BaZrZn2CuMo in R-3m by ML-r²SCAN → elastic modulus c$_{44}$ 19.6 GPa
tetragonal SrAgTeF in P4/nmm, no. 129, (101)-oriented surface, from the bulk band edges by ML-HSE → conduction band minimum below the vacuum level 2.21 eV
orthorhombic La$_{30}$Fe$_2$Sb$_4$P$_9$Rh$_9$ in Cccm, no. 66 by ML-r²SCAN → resistivity–mean free path product along the best axis 37.1 ×10⁻¹⁶ Ω m²
monoclinic AgNb$_2$PS$_{10}$ in Pm, no. 6, evaluated at temperature T = 300 K by ML-r2SCAN+rVV10 → lattice thermal conductivity including grain-boundary scattering (100 nm grains) 0.72 W/mK